Predictions of a model fitted to DFT for possibly hypothetical materials (not simulated directly).

Task: estimate the ML-r²SCAN result for BaNi2In2 in Pnma.
Answer: permittivity at 633 nm (ε2) 14.1

Q: What does ML-r²SCAN give for Ir3ScB2 in No. 191?
A: The permittivity at 633 nm (ε2) is 19.8.

Task: estimate the ML-r²SCAN result for Mg3Cu2Ag4 in No. 155.
Answer: permittivity at 633 nm (ε2) 3.9

Task: estimate the ML-r²SCAN result for Fe2Mn2MgCsN3 in No. 25.
Answer: permittivity at 633 nm (ε2) 9.4

Q: What does ML-r²SCAN give for InZn3Ag4 in No. 42?
A: The permittivity at 633 nm (ε2) is 20.5.

Q: What does ML-r²SCAN give for Ni8Co8Ga8Ti7Sc in No. 216?
A: The permittivity at 633 nm (ε2) is 23.8.

Q: What does ML-r²SCAN give for InPt2La6 in No. 229?
A: The permittivity at 633 nm (ε2) is 17.1.

Q: What does ML-r²SCAN give for Al6Cu2Pt in No. 71?
A: The permittivity at 633 nm (ε2) is 3.3.

Task: estimate the ML-r²SCAN result for Nb6NiAs2 in P-62m.
Answer: permittivity at 633 nm (ε2) 26.5

Task: estimate the ML-r²SCAN result for Sc6Zr4Lu9Y6Sr10 in No. 12.
Answer: permittivity at 633 nm (ε2) 15.1

Q: What does ML-r2SCAN+rVV10 give for La2Ge2Te in No. 166?
A: The permittivity at 633 nm (ε2) is 12.4.

Q: What does ML-r²SCAN give for Zr6O in No. 148?
A: The permittivity at 633 nm (ε2) is 27.1.

Q: What does ML-r²SCAN give for La2CAl8 in P4/mmm?
A: The permittivity at 633 nm (ε2) is 27.1.

Q: What does ML-r²SCAN give for Al12RhLa4 in No. 229?
A: The permittivity at 633 nm (ε2) is 27.0.

Q: What does ML-r²SCAN give for Co5Pt6Bi in Immm?
A: The permittivity at 633 nm (ε2) is 27.9.

Q: What does ML-r²SCAN give for Au8AgPt6 in No. 148?
A: The permittivity at 633 nm (ε2) is 17.5.

Task: estimate the ML-r²SCAN result for Ba2RhPd4 in I4/mmm.
Answer: permittivity at 633 nm (ε2) 16.2

Q: What does ML-r²SCAN give for Sn2AgMgBa in No. 119?
A: The permittivity at 633 nm (ε2) is 16.8.

Q: What does ML-r²SCAN give for AuAg2Ca3 in No. 123?
A: The permittivity at 633 nm (ε2) is 8.0.

Q: What does ML-r²SCAN give for In2ZnNiBa in No. 123?
A: The permittivity at 633 nm (ε2) is 26.4.

Task: estimate the ML-r²SCAN result for Fe2Ta3ZrBP3 in No. 166.
Answer: permittivity at 633 nm (ε2) 20.9

Q: What does ML-r2SCAN+rVV10 give for Sc5AsTe5 in No. 8?
A: The permittivity at 633 nm (ε2) is 6.9.

Task: estimate the ML-r²SCAN result for LaCu3In4 in P4/mmm.
Answer: permittivity at 633 nm (ε2) 21.7

Task: estimate the ML-r²SCAN result for ZrNiRh2B in P4/mmm.
Answer: permittivity at 633 nm (ε2) 23.4